Neural-network predictions for known or invented materials:

Sr6SnO8 (Fm-3m), at 300 K; ML-r²SCAN; lattice thermal conductivity κ_pure of isotopically pure material: 5.2 W m-1 K-1
zinc silicate (Pnma); ML-r²SCAN; isotopically pure average lattice thermal conductivity at 300 K (r2SCAN, BTE): 12.2 W m-1 K-1
Sr5GeP2 (C2/c), temperature: 300; ML-r²SCAN; isotopically pure average lattice thermal conductivity at 300 K (r2SCAN, BTE): 1.07 W m-1 K-1
CeTeSe4 (P-1), 300 K; ML-r2SCAN+rVV10; lattice thermal conductivity κ_pure of isotopically pure material: 1.18 W m-1 K-1
Ag4Ge2Te2Se3S (P2/c); ML-r2SCAN+rVV10; isotopically pure average lattice thermal conductivity at 300 K (r2SCAN, BTE): 0.309 W m-1 K-1
CsFeSe2 (C2/c), temperature: 300; ML-r²SCAN; isotopically pure average lattice thermal conductivity at 300 K (r2SCAN, BTE): 1.13 W m-1 K-1
RbCrH4Br2N2 (I41/amd); ML-r²SCAN; isotopically pure average lattice thermal conductivity at 300 K (r2SCAN, BTE): 1.55 W m-1 K-1
Dy9Te4Se2Br15 (Cm), 300 K; ML-r²SCAN; lattice thermal conductivity κ_pure of isotopically pure material: 0.62 W m-1 K-1
Be5Pb2Si3N10 (P-4m2), temperature: 300; ML-r²SCAN; isotopically pure average lattice thermal conductivity at 300 K (r2SCAN, BTE): 35 W m-1 K-1
AgMn(PO4)2 (P21/c), 300 K; ML-r2SCAN+U; lattice thermal conductivity κ_pure of isotopically pure material: 3.4 W m-1 K-1
Sc3SbO7 (C2221), 300 K; ML-r²SCAN; lattice thermal conductivity κ_pure of isotopically pure material: 2.80 W m-1 K-1
copper niobium sulfide (P-43m), temperature: 300; ML-r2SCAN+rVV10; isotopically pure average lattice thermal conductivity at 300 K (r2SCAN, BTE): 5.2 W m-1 K-1
barium tungstate-II, 300 K; ML-r²SCAN; lattice thermal conductivity κ_pure of isotopically pure material: 1.21 W m-1 K-1
MgSnSi2O6 (P-6), 300 K; ML-r2SCAN+U; lattice thermal conductivity κ_pure of isotopically pure material: 3.7 W m-1 K-1
K2LiPaS4 (P2/m); ML-r2SCAN+rVV10; isotopically pure average lattice thermal conductivity at 300 K (r2SCAN, BTE): 1.90 W m-1 K-1
Sn5Se4S6 (Pm), 300 K; ML-r2SCAN+rVV10; lattice thermal conductivity κ_pure of isotopically pure material: 5.6 W m-1 K-1